# Predictions of a model fitted to DFT for real and hypothetical materials (not first-principles results)

ML-r²SCAN+rVV10 with HSE06 band edges predicts that a vacancy on the silver sublattice in AgCuHfSe3 [Cmcm] (at the chemical potential limit most favorable to the defect) (remark: further charges may be stable) has a formation energy (charge +2, Fermi level at VBM) of 1.33 eV. ML-r²SCAN with HSE06 band edges gives nitrogen on the oxygen site in Bi2ClErO4 [P4/mmm] (at the chemical potential limit most favorable to the defect) (remark: further charges may be stable) a formation energy (charge +2, Fermi level at VBM) of 1.27 eV. ML-r²SCAN with HSE06 band edges predicts that aluminum on the zirconium site in B6O18Sr7Zr [R-3] (at the chemical potential limit most favorable to the defect) (remark: further charges may be stable) has a formation energy (charge +2, Fermi level at VBM) of 1.01 eV. ML-r²SCAN+rVV10 with HSE06 band edges gives Te vacancy in Mg4Te3Se [P-43m] (in the growth that favours it most) (remark: further charges may be stable) a formation energy (charge +2, Fermi level at VBM) of -1.23 eV. ML-r²SCAN with HSE06 band edges gives an oxygen antisite on the chlorine site in Cl3I2In2O5Sc3 [P4/nmm] (at the chemical potential limit most favorable to the defect) (remark: further charges may be stable) a formation energy (charge +2, Fermi level at VBM) of 1.85 eV. ML-r²SCAN+rVV10 with HSE06 band edges gives nickel on the magnesium site in MgSe2Zn [P-4m2] (at the chemical potential limit most favorable to the defect) (remark: further charges may be stable) a formation energy (charge +2, Fermi level at VBM) of 0.75 eV. ML-r²SCAN with HSE06 band edges predicts that S on O's site in BiSc(BO3)2 [R-3] (in the growth that favours it most) (remark: further charges may be stable) has a formation energy (charge +2, Fermi level at VBM) of 0.43 eV. ML-r²SCAN+rVV10 with HSE06 band edges predicts that S on Cd's site in Cd3S2Se [Cc] (in the growth that favours it most) (remark: further charges may be stable) has a formation energy (charge +2, Fermi level at VBM) of 1.49 eV. ML-r²SCAN with HSE06 band edges gives interstitial Zr in SrZr(PS4)2 [P-1] (in the growth that favours it most) (remark: further charges may be stable) a formation energy (charge +2, Fermi level at VBM) of -0.14 eV. ML-r²SCAN with HSE06 band edges gives iron on the lithium site in antifluorite Li2O (at the chemical potential limit most favorable to the defect) (remark: further charges may be stable) a formation energy (charge +2, Fermi level at VBM) of -3.52 eV. ML-r²SCAN with HSE06 band edges gives manganese on the gallium site in AsGa2P [P-4m2] (at the chemical potential limit most favorable to the defect) (remark: further charges may be stable) a formation energy (charge +2, Fermi level at VBM) of 1.63 eV. ML-r²SCAN+rVV10 with HSE06 band edges predicts that nitrogen on the sulfur site in HfS2 [R-3m] (at the chemical potential limit most favorable to the defect) (remark: further charges may be stable) has a formation energy (charge +2, Fermi level at VBM) of 1.91 eV.